Estimated by a model fitted to DFT

1. P6_3/mmc Hf(10-10)/I4/m Ta4N5(001) interface: estimated r²SCAN+rVV10 work of separation 3.92 J/m^2
2. Ru(0001) on MgWO4(−111) (wolframite structure): estimated r²SCAN+rVV10 (remark: this method failed a lab check: a work of adhesion's change between two substrates) work of separation 1.28 J/m^2
3. R-3m SrZrN2(10-14)/Immm RbO(001) interface: estimated r²SCAN+rVV10 work of separation 0.26 J/m^2
4. P4/mmm TaRu(110)/Pnma SrRuO3(010) interface: estimated r²SCAN+rVV10 work of separation 5.02 J/m^2
5. Fm-3m CeO2(111)/Pnma YScO3(001) interface: estimated r²SCAN+rVV10 work of separation 1.31 J/m^2
6. I4/mcm Ba3TiS5(001) on Fm-3m LiBr(100): estimated r²SCAN+rVV10 work of separation 0.37 J/m^2
7. P6/mmm YCo5(0001)/P-3m1 Ge2As2Te5(0001) interface: estimated r²SCAN+rVV10 (remark: this method failed a lab check: work of separation) work of separation 1.76 J/m^2
8. I4/mcm Zr2Si(211)/Pm-3m AuZn(110) interface: estimated r²SCAN+rVV10 work of separation 2.91 J/m^2
9. I4_1/a SrMoO4(001)/Pnma YScO3(100) interface: estimated r²SCAN+rVV10 work of separation 1.14 J/m^2
10. R-3m KSmS2(0001)/R-3m YOF(0001) interface: estimated r²SCAN+rVV10 work of separation 0.19 J/m^2
11. Pm-3m LaZn(110)/F-43m ZnTe(110) interface: estimated r²SCAN+rVV10 (remark: this method failed a lab check: work of separation) work of separation 1.34 J/m^2
12. P-3m1 BaMg2P2(0001)/I4/mmm Bi2O2Se(101) interface: estimated r²SCAN+rVV10 work of separation 1.09 J/m^2
13. Pm-3n V3Ge(110)/P4/mmm FePd(101) interface: estimated r²SCAN+rVV10 work of separation 3.98 J/m^2
14. C2/m Ti8Se3(20-1)/Pm-3m NiAl(110) interface: estimated r²SCAN+rVV10 work of separation 3.43 J/m^2
15. C2/m NbAs2(10-1) on P63/mmc AuSn(10-11): estimated r²SCAN+rVV10 work of separation 1.32 J/m^2
16. Ibam SiS2(010)/Pm-3m CsPbCl3(100) interface: estimated r²SCAN+rVV10 work of separation 0.3 J/m^2
17. R32 Ni3Se2(11-20) on P-4m2 InGaAs2(112) [zincblende (110)]: estimated r²SCAN+rVV10 (remark: this method failed a lab check: work of separation) work of separation 2.09 J/m^2
18. R32 Ni3Se2(10-11) on I4/m Nb5Te4(110): estimated r²SCAN+rVV10 work of separation 0.69 J/m^2
19. P6_3/mmc Dy(0001)/Fm-3m TaC(100) interface: estimated r²SCAN+rVV10 work of separation 2.88 J/m^2
20. R-3m Ba3V2O8(0001)/I-42d SiO2(101) interface: estimated r²SCAN+rVV10 work of separation 0.58 J/m^2
21. Pmmn RuB2(001) on P4/mcc NbTe4(111): estimated r²SCAN+rVV10 work of separation 2.04 J/m^2
22. P4/mmm MnPd(001)/Fm-3m Al(110) interface: estimated r²SCAN+rVV10 work of separation 3.56 J/m^2
23. Pm-3n Cr3Si(110) on P6/mmm TiB2(10-11): estimated r²SCAN+rVV10 work of separation 4.74 J/m^2
24. P-6m2 ZrTe(10-11)/Pm-3m HoRh(100) interface: estimated r²SCAN+rVV10 work of separation 3.23 J/m^2